Machine-learning estimates, not calculations

{"compound": "P63/mmc Sr(10-10) on Pnnm CaBr2(100)", "method": "ML-predicted r2SCAN+rVV10", "remark": "this method failed a lab check: work of separation", "separation work [J m⁻²]": 0.44}
{"compound": "Ti2GaN(0001) [P63/mmc] on a Zr2Si(101) [I4/mcm] substrate", "method": "ML-predicted r2SCAN+rVV10", "separation work [J m⁻²]": 3.59}
{"compound": "Po(100) [Pm-3m] on a CdSe(11-20) [P63mc] substrate", "method": "ML-predicted r2SCAN+rVV10", "remark": "this method failed a lab check: work of separation", "separation work [J m⁻²]": 0.4}
{"compound": "LaNbO4(22-1) [C2/c] on an InSe(0001) [P63/mmc] substrate", "method": "ML-predicted r2SCAN+rVV10", "separation work [J m⁻²]": 0.46}